Output of a DFT surrogate for possibly hypothetical materials (not calculations).

[ML-r2SCAN] Hf3Zn5 (Fmmm): energy of formation = -0.2 eV/atom
[ML-r2SCAN] CCoSnY2 (Cmmm): energy of formation = -0.6 eV/atom